Machine-learning estimates, not calculations

Formula, Functional, Work of separation [J/m²]
P4/mmm TiAl(101) on P63/mmc Sr(0001), surrogate r2SCAN+rVV10, 1.7